Estimates for ideal, clean interfaces

## NaHF2(01-12) on a BAs(110) substrate
estimated r2SCAN+rVV10 results
work of separation: 0.73 J/m²

## Fm-3m Cu(110) on P63/mmc Tc(10-11)
estimated r2SCAN+rVV10 results
work of separation: 3.95 J/m²

## Ag(110) on a Cu2ZnGeTe4(001) substrate
estimated r2SCAN+rVV10 results
remark: this method failed a lab check: work of separation
work of separation: 1.37 J/m²

## Cu3Al(001) on a Cu(100) substrate
estimated r2SCAN+rVV10 results
work of separation: 3.27 J/m²

## Cmcm TiSi2(010) on Fd-3m Si(110)
estimated r2SCAN+rVV10 results
remark: this method failed a lab check: work of separation
work of separation: 2.73 J/m²

## Nb3S4(10-10) on a LaCuO3(11-20) substrate
estimated r2SCAN+rVV10 results
work of separation: 2.62 J/m²

## IrGe(001) on a Pd7Se2(001) substrate
estimated r2SCAN+rVV10 results
work of separation: 2.84 J/m²

## CdSnP2(101) on a BaSnO3(110) substrate
estimated r2SCAN+rVV10 results
work of separation: 1.19 J/m²

## Fdd2 PtF4(110) on R-3m Al4C3(0001)
estimated r2SCAN+rVV10 results
work of separation: 2.2 J/m²

## ZrH2(101) on a TaNi3(100) substrate
estimated r2SCAN+rVV10 results
work of separation: 3.24 J/m²

## t-ZrO2(100) on a Ca2Ta2O7(110) substrate
estimated r2SCAN+rVV10 results
work of separation: 1.74 J/m²

## Pt2Te3(0001) on a CuAl2(101) substrate
estimated r2SCAN+rVV10 results
work of separation: 0.78 J/m²